| Formula | Symmetry | Theory | Result |
|---|---|---|---|
| Na2Ge6O13 | C2/m | ML-hybrid DFT (HSE06) | optical dielectric constant 3.04 |
| InGeSe$_{3}$ | P$\bar{3}$1m | ML-DFT (r2SCAN) | r2SCAN electronic dielectric constant 8.1 |